Machine-learning estimates, not calculations

Within ML-predicted DFT-HSE06, the Te–B complex (Te_C–B_C) in 4H-carborundum is found to have an E_bind for neutral defects (positive = bound) of 2.54 eV. Within estimated DFT-HSE06, the vacancy–Lu complex (V_Hf–Lu_Hf) in orthorhombic hafnium dioxide (HfO2) (space group Pca2_1) is found to have an E_bind for (Lu_Hf-V_Hf) (q = 0) formed from Lu_Hf (q = 0) + V_Hf (q = 0) (positive = bound) of 0.83 eV.